Crystal  Symmetry  Functional  Static relative permittivity
Mg3Mn2O5  I4/mmm  ML-r2SCAN+U  13.5
Sr3ZrO5  R3c  ML-r2SCAN+U, with HSE06's ε∞  19.0